Estimates, from a fitted model

For each compound: ML-estimated band gap energy [electron-volts]; ML-estimated rigidity modulus [GPa]; ML-estimated elastic modulus [GPa]; ML-estimated θ_D [K]
CsBe4P2.98As0.02 = 1.7 44.9 105 474
In0.7Ga1.3AuS3.5 = 2.2 19.1 49.9 208
Al0.56Ga0.44As = 2.1 43.6 107 360
ErGa3S6 = 2.8 25.9 68 286
CsInS4Sn = 2.8 10.1 25.5 170
Ag2Se0.8S0.2 = 0.45 13.5 36.1 152
AlAs0.13Sb0.87 = 1.6 32.0 78 304
Cs2AgBi0.3In0.7Br6 = 2.3 9.4 24.5 140
Cs2Sn2Hg3Se8 = 1.9 9.8 25.3 127
NiO5Pr2Sr = 2.3 64 159 363
K2Ge(AsS3)2 [P-3] = 2.1 11.1 27.7 213
C4Cs2O8Sn = 3.8 14.9 37.4 246
Al0.1Ba0.9Sb0.1Te0.9 = 1.8 17.0 42.5 167
Li0.95Ti0.05Si2N3 = 5.2 118 286 954
ZrAg2Se4Pb = 0.9 16.9 44.2 166
Fe6Mn2O13 = 1.6 72 197 561